Approximate values from a learned model (not first-principles results):

compound; space group; case; theory; remark; result
hexagonal YHfRe4; P63mc; -; ML-r²SCAN; -; formation energy per atom -0.31 eV per atom
V3Tc electrode on HfSiO4; -; -; ML-r²SCAN; a learned potential made the glass; work of separation with slabs frozen at the interface geometry 2.10 J m⁻²
crystalline Al3Tc on amorphous ZrO2 with 4.5 O/nm² between them; -; -; ML-r²SCAN; a learned potential made the glass; work of separation with slabs frozen at the interface geometry 3.02 J m⁻²
Ba2HoAsO6; Fm-3m; (110) surface, from the bulk band edges; ML-HSE; 4f levels left out; ionization potential (IP) 6.98 eV
amorphous Co70Ni14Y13Fe3; -; -; ML-r²SCAN; "a learned potential made the glass; the modulus is about 15% above a fully relaxed glass's"; modulus of elasticity 115 GPa
K2F3; Imma; -; ML-r²SCAN; -; bulk modulus 28.3 GPa
cubic Yb2Ge3WO12; F-43m; (110) face; ML-r²SCAN; -; ionization potential (IP) 7.07 eV
monoclinic NbIr3Si; Pm; -; ML-r²SCAN; -; estimated electronic band gap 0.00 eV
1L MoSe2 contacted by IrTe2; -; -; ML-r2SCAN+rVV10; -; unrelaxed interfacial cleavage energy 0.32 J m⁻²
amorphous boron lead oxide (Pb/(B+Pb) = 0.34); -; -; ML-r2SCAN with HSE06's shift; "a learned potential made the glass; this method failed a lab check"; estimated Tauc optical gap 4.21 eV
Na2O (110) [Fm-3m]/Zn2SnO4 (010) [Imma] [spinel (110)] stack, fit 2; -; -; ML-r2SCAN+rVV10 with HSE06 band edges; -; VBO (Na2O − Zn2SnO4) 0.17 eV
orthorhombic CoSbS3; Pnma; 300 K; ML-r²SCAN; -; isotope-pure lattice thermal conductivity (LTC) 3.18 W/(m·K)
orthorhombic BaEuMgAs2; Cmc21; -; ML-HSE; -; estimated electronic band gap 0.75 eV
triclinic MgGd2VO6; P1; -; ML-HSE; -; estimated electronic band gap 2.88 eV
triclinic Na3Mg2FeH18Ir3; P-1; interstitial H; ML-r2SCAN with HSE06 band edges; further charges may be stable; donor level (0/+1) above Ev 2.16 eV
monoclinic In2TeSe4; Cc; -; ML-HSE; -; high-frequency dielectric constant 8.4